These calculated values have been blurred a little, so none is exact

| Compound | Space group | Case | Theory | Remark | (6+/5+) defect level above the top of the valence band [eV] |
|---|---|---|---|---|---|
| monoclinic HfO2 | P21/c | F on O's site next to N on O's site | approximate HSE06 | F_O–N_O(+6) may not be converged | 0.59 |